Crystal  Space group  Case  Method  Remark  Result
ordered FrK0.25Rb0.75O  C2/m, no. 12  -  ML-r²SCAN+rVV10  -  hole mass 3.3 m0
SrBi2Ta2O9(110) [Cmc21]/SrTiN2(001) [P4/nmm] junction, fit 2  -  -  ML-r²SCAN+rVV10 with HSE06 band edges  -  valence band discontinuity ΔEv (positive if higher in SrBi2Ta2O9) -2.54 eV
Si22.4Y8.1Ca6.3O63.2 glass  -  -  ML-r²SCAN+rVV10  a learned potential made the glass  formation energy per atom (E_form) -3.26 eV per atom
Sc9Te3Ca2  P-3m1  -  ML-r²SCAN  -  shear modulus 32.3 GPa
NiO10P2Ti2  P21, no. 4  Ni_Ti + Ti_Ni antisite pair, charge: 0  ML-r²SCAN+U  -  formation energy of a pair of neighbouring anti-site defects 1.35 eV
scandium aluminum oxide (ScAl3O6)  Cc, no. 9  neutral oxygen monovacancy, O-rich growth conditions  ML-r²SCAN  -  formation enthalpy 6.75 eV
Hf19.4Al8.3Si6.9O65.3 glass  -  -  ML-r²SCAN+rVV10  a learned potential made the glass  material density 6.75 g/cc
BaC2O6Pd  P-1, no. 2  at T = 300 K  ML-r²SCAN  -  κL (isotopically pure) 1.84 W/m-K
film of Fe on Ga2AsSb(001)  -  -  ML-r²SCAN  -  interfacial energy per unit area (γ_int) 3.33 J/m^2
vanadium iridium germanide (V2Ir3Ge)  P63/mmc, no. 194  (11-20) surface  ML-r²SCAN+rVV10  -  workfunction 4.67 eV
Er2La3Sn4  P63/mcm  (10-10) surface  ML-r²SCAN  -  γ_surf 0.96 J/m^2
a-Sm0.9Hf0.1O1.55 in contact with GaN  -  -  ML-r²SCAN with hybrid band edges  a learned potential made the glass; this method failed a lab check; 4f levels left out  conduction band discontinuity ΔEc (positive if higher in Sm0.9Hf0.1O1.55) 1.30 eV
monolayer MoSSe (S side down) on HfSiS  -  -  ML-r²SCAN+rVV10 with HSE06 band edges  this method failed a lab check  electron injection barrier 0.48 eV
Ba2ZnSb2(011) [Ibam]/In2Ge2O7(010) [C2/m] stack  -  -  ML-r²SCAN+rVV10  this method failed a lab check  interfacial work of separation 1.51 J/m^2
GaGe2O9Si2  C2221, no. 20  (100) surface  ML-r²SCAN  -  ionisation energy 6.58 eV
Ga18.3In14.8Sn5.8O61.2 glass  -  -  ML-r²SCAN+rVV10  a learned potential made the glass  formation energy per atom (E_form) -1.88 eV per atom
Sc3PdGa12  P4/mmm  -  ML-r²SCAN  -  shear modulus 37.5 GPa
KLuNb2O8Rb2  P-3m1, no. 164  (01-12) surface  ML-r²SCAN  -  γ_surf 0.51 J/m^2
beryllium manganese sulfide (Be2MnS4)  P4/n, no. 85  -  ML-r²SCAN and HSE06  -  static relative permittivity 10.8
ThTe2 bilayer  -  -  ML-r²SCAN+rVV10  this method failed a lab check  work of adhesion 0.255 J/m^2
CrGa2Ir2PtTi2  P3m1, no. 156  -  ML-r²SCAN  -  shear modulus 76 GPa
Bi2CaSe2Te2  Pnma, no. 62  (001) surface  ML-r²SCAN+rVV10  -  ionisation energy 5.57 eV
ordered LiIn0.5Ga0.5Te2  Cc, no. 9  -  ML-HSE  -  estimated band gap Eg 2.20 eV
La21Y3Ta7NbS48  P3  -  ML-r²SCAN+rVV10  -  estimated band gap Eg 0.39 eV
a-Ge0.7Sr0.3O1.7 in contact with 4H-SiC  -  -  ML-r²SCAN with hybrid band edges  a learned potential made the glass; this method failed a lab check  conduction band discontinuity ΔEc (positive if higher in Ge0.7Sr0.3O1.7) 0.09 eV
zinc palladium oxide (Zn4PdO5)  I4/m, no. 87  -  ML-r²SCAN  -  shear modulus 65 GPa
Ca4Mg12Ni16Sb3Sn29  Cmm2, no. 35  (001) surface  ML-RPBE  -  adsorption energy of atomic nitrogen at the GGA-RPBE level 0.57 eV
RbPrSe2(0001) [R-3m]/GaBO3(10-14) [R-3c] stack  -  -  ML-r²SCAN+rVV10  this method failed a lab check  interfacial work of separation 0.25 J/m^2
Na4Ta3NbO12  R3  Na migration by the vacancy mechanism, charge: 1, path: the easiest  ML-HSE06 on a learned potential's paths  -  activation barrier for hopping 1.14 eV
W-Co-Ag compound WCo6Ag  P4/mmm, no. 123  -  ML-r²SCAN  -  shear modulus 77 GPa
Ta-Pd-Cu compound Ta3PdCu  I4mm, no. 107  -  ML-r²SCAN  -  bare plasma frequency ωpl 4.31 eV
C  P63/mmc, no. 194  dilute limit of Bi doping  ML-r²SCAN+rVV10  -  solution energy E_sol (elemental solute reference) 7.61 eV